Q: What does ML-r²SCAN+rVV10 give for amorphous HfYON (25.9 at.% Hf, 12.8 at.% Y, 41.7 at.% O and 19.6 at.% N) (remark: a learned potential made the glass)?
A: The density is 8.27 g/cm³.

Q: What does ML-r²SCAN+rVV10 with HSE06 band edges give for an AgMg(110) coating on La2SiO5(−101)?
A: The electron barrier is 2.01 eV.

Task: estimate the ML-HSE06 + spin-orbit coupling result for the junction between In0.8125Ga0.1875As0.1875P0.8125 and GaAs, strained to In0.3125Al0.6875As0.875P0.125 (001) (remark: this method failed a lab check).
Answer: hole barrier from the first layer into the second -0.37 eV

Q: What does ML-r2SCAN meta-GGA give for a (011)-oriented surface of CaGa7Ni8O16 (P1)?
A: The surface energy is 0.99 J/m².

Q: What does ML-r²SCAN+rVV10 give for Au2Y (I4/mmm)?
A: The formation energy is -0.92 eV per atom.

Task: estimate the ML-r2SCAN meta-GGA result for the (211) surface of Ca4MgNi (F-43m).
Answer: surface energy 0.63 J/m²

Q: What does ML-r²SCAN+rVV10 give for Au(111) on Nb2O5(110) (B-type pentoxide structure) (remark: this method failed a lab check)?
A: The work of separation is 0.68 J/m².

Q: What does ML-r2SCAN meta-GGA give for Si2OPoS2 (P-1)?
A: The shear modulus is 8.1 GPa.